BeCu/6H-SiC(0001) Schottky junction
functional: ML-r²SCAN with HSE06 band edges
remark: this method failed a lab check
electron barrier: 1.10 eV

sphene (CaTiSiO₅) [#15], Nb(Ti) center
functional: ML-r²SCAN with HSE06 band edges
remark: further charges may be stable
transition level above valence band (+1/0): 3.89 eV

tetragonal Hf₈Pd₂FeSb₅ [#97]
functional: ML-DFT-r2SCAN
plasma frequency: 2.09 eV

non-crystalline NiCoLaSi (atomic ratio Ni:Co:La:Si = 50:28:14:8)
functional: ML-DFT-r2SCAN
remark: a learned potential made the glass
density: 7.93 g/cm³

monoclinic Sr₂MoF₈ [#12]
functional: ML-r²SCAN+U
hole mass: 18.6 m_e

F-43m CdTe(111)B on Pm-3m LaAlO3(110)
functional: ML-r²SCAN+rVV10
remark: this method failed a lab check
work of separation: 0.60 J/m²

(11-3) monoclinic RbHoP₄O₁₂ surface [#14]
functional: ML-DFT-r2SCAN
remark: 4f levels left out
ionization potential: 7.31 eV

NiCo2O6 [Cmce], Mo on Co's site
functional: ML-r²SCAN with HSE06 band edges
remark: further charges may be stable
transition level above valence band (0/-1): 2.33 eV

tetragonal BaGa₂Se₂S₂ [#111]
functional: ML-DFT-r2SCAN
hole mass: 1.04 m_e

P6₃/mmc titanium(0001) deposited on Pmn2₁ tantalum iridium telluride (001)
functional: ML-r²SCAN+rVV10
remark: this method failed a lab check
work of separation: 1.87 J/m²

hexagonal Ca₃PdIn₃Re₂ [#189]
functional: ML-DFT-r2SCAN
shear modulus: 34.2 GPa

(010) orthorhombic VPt₅ surface [#65]
functional: ML-RPBE
adsorption energy of OH by RPBE: 0.78 eV